crystalline Mo<sub>3</sub>HfN<sub>4</sub>–amorphous ZrO<sub>2</sub> interface, with 2 O/nm² at the interface by ML-r2SCAN (remark: a learned potential made the glass; this method failed a lab check) => WF_eff 4.18 eV
crystalline Sc<sub>3</sub>Zr–amorphous HfSiO<sub>4</sub> interface by ML-r2SCAN (remark: a learned potential made the glass; this method failed a lab check) => WF_eff 3.70 eV
crystalline AlMo–amorphous ZrO<sub>2</sub> interface, with 4.5 O/nm² at the interface by ML-r2SCAN (remark: a learned potential made the glass; this method failed a lab check) => WF_eff 3.90 eV
largely disordered TaPb–amorphous HfO<sub>2</sub> interface by ML-r2SCAN (remark: a learned potential made the glass; this method failed a lab check) => WF_eff 4.01 eV
largely disordered La<sub>3</sub>Ru–amorphous HfSiO<sub>4</sub> interface by ML-r2SCAN (remark: a learned potential made the glass; this method failed a lab check) => WF_eff 3.63 eV
crystalline Ni<sub>3</sub>Al–amorphous Al<sub>2</sub>O<sub>3</sub> interface, with 7 O/nm² at the interface by ML-r2SCAN (remark: a learned potential made the glass; this method failed a lab check) => WF_eff 5.50 eV
crystalline Sc<sub>3</sub>TaN<sub>4</sub>–amorphous HfO<sub>2</sub> interface, with 4.5 O/nm² at the interface by ML-r2SCAN (remark: a learned potential made the glass; this method failed a lab check) => WF_eff 4.33 eV
Mo<sub>3</sub>Be–amorphous HfO<sub>2</sub> interface by ML-r2SCAN (remark: a learned potential made the glass; this method failed a lab check) => WF_eff 3.84 eV
crystalline Zr<sub>3</sub>ScN<sub>4</sub>–amorphous HfO<sub>2</sub> interface by ML-r2SCAN (remark: a learned potential made the glass; this method failed a lab check) => WF_eff 3.40 eV
ZrMn on amorphous ZrO2 by ML-r2SCAN (remark: a learned potential made the glass; this method failed a lab check) => WF_eff 3.69 eV
crystalline Ti<sub>3</sub>Nb–amorphous HfSiO<sub>4</sub> interface, with 4.5 O/nm² at the interface by ML-r2SCAN (remark: a learned potential made the glass; this method failed a lab check) => WF_eff 4.03 eV
crystalline IrNbN2 on amorphous Al2O3 with 2 O/nm² between them by ML-r2SCAN (remark: a learned potential made the glass; this method failed a lab check) => WF_eff 4.58 eV
crystalline WPt–amorphous HfO<sub>2</sub> interface by ML-r2SCAN (remark: a learned potential made the glass; this method failed a lab check) => WF_eff 4.51 eV
crystalline W<sub>3</sub>TaN<sub>4</sub>–amorphous SiO<sub>2</sub> interface by ML-r2SCAN (remark: a learned potential made the glass; this method failed a lab check) => WF_eff 4.95 eV
TcSi–amorphous SiO<sub>2</sub> interface by ML-r2SCAN (remark: a learned potential made the glass; this method failed a lab check) => WF_eff 4.38 eV
crystalline MoV–amorphous HfSiO<sub>4</sub> interface by ML-r2SCAN (remark: a learned potential made the glass; this method failed a lab check) => WF_eff 4.21 eV